At the ML-r2SCAN level, BePd on Si(111) shows an interface energy of 0.41 J/m². At the ML model of a dielectric-dependent hybrid with spin–orbit coupling level, β-Al1.5Ga0.5O3/β-Ga2O3 on β-Ga2O3(001) (remark: this method failed a lab check) shows a hole barrier from the first layer into the second of -0.26 eV. At the ML-r2SCAN level, Co4Ti3O12 (space group Pc, no. 7) (remark: without LO-TO splitting) shows a highest zone-center phonon of 778 cm⁻¹. According to ML-r2SCAN, the HfO2/crystalline Nb3ScN4 interface (remark: a learned potential made the glass) has a unrelaxed work of separation of 2.00 J/m².